Estimates for ideal, clean interfaces

| crystal | functional | remark | work of separation [J/m²] |
|---|---|---|---|
| Fm-3m Co2MnGa(111) on Fm-3m Ag(110) | ML-r2SCAN+rVV10 | - | 2.83 |
| cubic YB<sub>12</sub>(110) on hexagonal Nb<sub>2</sub>GaC(0001) | ML-r2SCAN+rVV10 | - | 5.1 |
| P63/mmc Ta2GaC(0001) on Fm-3m CaSe(100) | ML-r2SCAN+rVV10 | this method failed a lab check: work of separation | 1.23 |
| cubic NiAl(111) on rhombohedral SmSI(0001) | ML-r2SCAN+rVV10 | this method failed a lab check: work of separation | 0.53 |
| I41md TaP(103) on Im-3m Cr(110) | ML-r2SCAN+rVV10 | - | 3.64 |
| Fm-3m LaS(100) on P6/mmm BaAg5(0001) | ML-r2SCAN+rVV10 | - | 1.14 |
| RuSi(110) (caesium chloride structure)–Ca(001) interface | ML-r2SCAN+rVV10 | this method has passed no lab check, and failed one on pairs that react | 2.07 |
| Pm-3m NbRh3(110) on Fd-3m HfW2(100) | ML-r2SCAN+rVV10 | - | 5.75 |